Rough figures, taken from calculations and perturbed at random.

The approximate DFT (r2SCAN) functional places the site-energy difference ΔE (In0.5Ga0.5P interior − GaAs interior) for substitutional Sc on the Ga or In site at the In0.5Ga0.5P/GaAs(001) heterointerface (1.56×10¹⁴ per cm²) at about -0.4 eV.
Evaluating the migration energy barrier E_m parallel to the (0 0 1) plane for beryllium hopping between interstitial positions in 4H-SiC (P63mc, no. 186, q=+2) with approximate DFT (r2SCAN) gives 1.86 eV.
The short answer is that the approximate hybrid DFT (HSE06) energy on the Ga site in the fourth atomic layer of GaAs relative to the main interface site for substitutional Be on the Ga or In site at the In0.5Ga0.5P/GaAs(001) heterointerface (1.56×10¹⁴ per cm²) is 0.0 eV.
For Pt migration by the vacancy mechanism in W (Im-3m, bcc, on W's site, paired with a vacancy of W), approximate DFT (r2SCAN) gives the maximum E_saddle among steps that move the dopant as about 0.9 eV.
Property: pair binding energy (neutral pair from neutral constituents, positive if bound); system: a pair made of a substitutional boron impurity and a substitutional tin impurity (B_{Ge}–Sn_{Ge}) in Ge-I; approximate hybrid DFT (HSE06) value: about -0.10 eV.
For a pair made of a substitutional fluorine impurity at the oxygen site and hydrogen in an interstitial position (F_{O}–H_{i}) in monoclinic HfO2, approximate hybrid DFT (HSE06) gives the pair binding energy (F_{O}^+ + H_{i}^+ -> (F_{O}–H_{i})^2+, positive if bound) as about 0.0 eV.
Checked the approximate DFT (r2SCAN) E_seg at the most stable site for chromium in gold at 800 K and got about 0.1 eV.
Approximate PBE0 puts the pair binding energy (Ge_{Al}^+ + V_{N}^+ -> (Ge_{Al}–V_{N})^2+, positive if bound) for a pair made of a substitutional germanium impurity at the aluminum site and a vacancy on the nitrogen sublattice (Ge_{Al}–V_{N}) in 2H-AlN at 0.19 eV.
For Mo0.25W0.75Te2 on PtS2, the ΔE_c (Mo0.25W0.75Te2 relative to PtS2) at the approximate r2SCAN+rVV10 with HSE06 band edges level of theory is 0.6 eV.
Result for a pair made of a substitutional beryllium impurity at the silicon site and a substitutional scandium impurity at the silicon site (Be_{Si}–Sc_{Si}) in 4H-SiC (remark: Be_Si–Sc_Si can rearrange into a lower defect), approximate DFT (r2SCAN) level, (0/−) acceptor level above the valence band: 0.05 eV.
This section concerns a pair made of a substitutional aluminum impurity at the boron site and a substitutional oxygen impurity at the nitrogen site (Al_{B}–O_{N}) in h-BN, whose pair binding energy (neutral pair from neutral constituents, positive if bound) in approximate hybrid DFT (HSE06) is about 2.2 eV.
The entry for a pair made of a substitutional carbon impurity at the oxygen site and a substitutional scandium impurity at the zirconium site (C_{O}–Sc_{Zr}) in m-ZrO2 records the approximate hybrid DFT (HSE06) pair binding energy (neutral pair from neutral constituents, positive if bound) as 3.0 eV.
For substitutional S on the As or P site at the In0.5Al0.5As/InP(001) heterointerface (0.72×10¹⁴ per cm²), we find the approximate DFT (r2SCAN) dopant energy at the interface relative to that in bulk In0.5Al0.5As to be about -0.12 eV.
Within the approximate hybrid DFT (HSE06) approximation, the metastable (+/0) donor level below the conduction band for a pair made of a substitutional nitrogen impurity at the oxygen site and a substitutional strontium impurity at the zirconium site (N_{O}–Sr_{Zr}) in monoclinic ZrO2 (remark: N_O–Sr_Zr(0) has rearranged away from the named sites; the host may rearrange around N_O–Sr_Zr(0)) takes the value about 3.9 eV.
